At the ML-r2SCAN+rVV10 with HSE06 band edges level, Cmcm Sr2Ta2O7(010) on Fm-3m RbCl(100) shows an E<sub>v</sub>(Sr<sub>2</sub>Ta<sub>2</sub>O<sub>7</sub>) - E<sub>v</sub>(RbCl) of 0.3 eV. According to ML-r2SCAN+rVV10 with HSE06 band edges, R-3m CaCN<sub>2</sub>(01-12) on an I4/mmm BaO<sub>2</sub>(001) substrate has an E<sub>v</sub>(CaCN<sub>2</sub>) - E<sub>v</sub>(BaO<sub>2</sub>) of 0.4 eV. At the ML-r2SCAN+rVV10 with HSE06 band edges level, Pnma SrSnO<sub>3</sub>(010) on an I-42d AgInS<sub>2</sub>(101) substrate shows an E<sub>v</sub>(SrSnO<sub>3</sub>) - E<sub>v</sub>(AgInS<sub>2</sub>) of -1.9 eV. At the ML-r2SCAN+rVV10 with HSE06 band edges level, C2/c LaNbO<sub>4</sub>(010) on a P-4m2 GaInP<sub>2</sub>(100) [zincblende (110)] substrate shows an E<sub>v</sub>(LaNbO<sub>4</sub>) - E<sub>v</sub>(GaInP<sub>2</sub>) of -3.3 eV. According to ML-r2SCAN+rVV10 with HSE06 band edges, R-3m TlBiS<sub>2</sub>(10-11) on a Pnma GeSe(100) substrate has an E<sub>v</sub>(TlBiS<sub>2</sub>) - E<sub>v</sub>(GeSe) of 0.0 eV. According to ML-r2SCAN+rVV10 with HSE06 band edges, F-43m BeSe(111)A on P213 OsSi(100) has an E<sub>v</sub>(BeSe) - E<sub>v</sub>(OsSi) of -1.2 eV. According to ML-r2SCAN+rVV10 with HSE06 band edges, Fm-3m CaO(100) on a R3m InSe(0001) substrate has an E<sub>v</sub>(CaO) - E<sub>v</sub>(InSe) of 0.2 eV. According to ML-r2SCAN+rVV10 with HSE06 band edges, P3<sub>2</sub>21 SiO<sub>2</sub>(10-10) on a Pbcn CaNb<sub>2</sub>O<sub>6</sub>(100) substrate, coincidence cell 2 has an E<sub>v</sub>(SiO<sub>2</sub>) - E<sub>v</sub>(CaNb<sub>2</sub>O<sub>6</sub>) of -0.8 eV. According to ML-r2SCAN+rVV10 with HSE06 band edges, Fm-3m SrS(100) on Pnma SrH2(100) has an E<sub>v</sub>(SrS) - E<sub>v</sub>(SrH<sub>2</sub>) of 0.0 eV. According to ML-r2SCAN+rVV10 with HSE06 band edges, R-3m GaGeTe(0001) on a P6<sub>3</sub>mc ZnO(0001)A substrate, coincidence cell 2 has an E<sub>v</sub>(GaGeTe) - E<sub>v</sub>(ZnO) of 2.1 eV. According to ML-r2SCAN+rVV10 with HSE06 band edges, P-421m BaS3(100) on P42/nmc ZrO2(001) has an E<sub>v</sub>(BaS<sub>3</sub>) - E<sub>v</sub>(ZrO<sub>2</sub>) of 2.8 eV. According to ML-r2SCAN+rVV10 with HSE06 band edges, Fm-3m SrO(100) on P-3m1 CaZn2P2(10-11) has an E<sub>v</sub>(SrO) - E<sub>v</sub>(CaZn<sub>2</sub>P<sub>2</sub>) of -2.7 eV.